ML estimates for known or invented materials (not first-principles results):

Rb₈O₂F₃ (space group C2/m) | ML-r2SCAN+rVV10 | estimated Eg 0.00 eV
Cu₂Be₃O₄ (space group R3̄m) | ML-r2SCAN | electron effective mass m* 0.78 m_e
DyGa₅Ge₄Ir₂ (space group P4̄2c) | ML-r2SCAN | free-carrier plasma frequency 1.99 eV
NaIrW₂Te₃(101) slab (space group P2₁/m) | ML-r2SCAN+rVV10 | E_surf 0.40 J m-2